{"compound": "IrO2(110) contact to 1L-antimonene", "method": "ML-r2SCAN+rVV10", "unrelaxed work of separation W_sep [J m⁻²]": 2.43}
{"compound": "InPt on amorphous Al2O3", "method": "ML-r²SCAN", "remark": "a learned potential made the glass; this method failed a lab check", "effective work function of the metal on the dielectric [eV]": 4.26}
{"compound": "Ti4OY", "space_group": "#164", "system": "(0001) facet", "method": "ML-r²SCAN", "surface energy [J m⁻²]": 1.58}
{"compound": "In0.0625Ga0.9375As0.625Sb0.375/Al0.75Ga0.25P0.3125Sb0.6875 interface grown on GaSb(110)", "method": "ML-HSE06 + spin-orbit coupling", "remark": "this method failed a lab check", "conduction band offset ΔEc (positive if lower in In0.0625Ga0.9375As0.625Sb0.375) [eV]": 0.94}
{"compound": "amorphous SiO2/HfO2 with a mixed-oxide dipole layer (75% Na, 25% Ge)", "method": "ML-r²SCAN", "remark": "a learned potential made the glass; this method failed a lab check; the HfO2 is largely crystalline", "shift in threshold voltage [V]": -1.225}
{"compound": "AgCO3", "space_group": "#15", "method": "ML-HSE", "high-frequency dielectric constant": 5.75}
{"compound": "Ta(110) contact to 1L-ZrS2", "method": "ML-r2SCAN+rVV10", "unrelaxed work of separation W_sep [J m⁻²]": 3.12}
{"compound": "In0.375Ga0.625As0.25P0.75/In0.5Al0.125Ga0.375As0.25P0.75 interface grown on In0.045Ga0.955As(110)", "method": "ML-HSE06 + spin-orbit coupling", "remark": "this method failed a lab check", "valence band offset ΔEv (positive if lower in In0.5Al0.125Ga0.375As0.25P0.75) [eV]": 0.04}
{"compound": "RbCdGaF6", "space_group": "Imma", "system": "(031) surface, from the bulk band edges", "method": "ML-r²SCAN", "ionization potential (IP) [eV]": 8.33}
{"compound": "non-crystalline Si0.63P0.27Ga0.1O2.085", "method": "ML-r2SCAN with HSE06's shift", "remark": "a learned potential made the glass; this method failed a lab check", "estimated Tauc band gap [eV]": 6.63}
{"compound": "SeCl3", "space_group": "#11", "method": "ML-r2SCAN+rVV10", "estimated bandgap [eV]": 1.79}
{"compound": "PrRhIn4", "space_group": "#63", "method": "ML-r2SCAN+rVV10", "remark": "4f levels left out", "estimated bandgap [eV]": 0.00}
{"compound": "UNi15Th16N32", "space_group": "#87", "system": "neutral missing nitrogen atom (v_N), N-rich limit", "method": "ML-r²SCAN", "E_f [eV]": 0.95}
{"compound": "ZrNi2Ga/In2AsP(110)", "method": "ML-r²SCAN", "interfacial energy γ [J m⁻²]": 0.17}
{"compound": "Nb3SbSe6", "space_group": "#182", "system": "(11-20) facet", "method": "ML-r²SCAN", "surface energy [J m⁻²]": 0.73}
{"compound": "Mo6H20Se4N5O22", "space_group": "#3", "method": "ML-r2SCAN+rVV10", "hole effective mass mh* [m_0]": 14.0}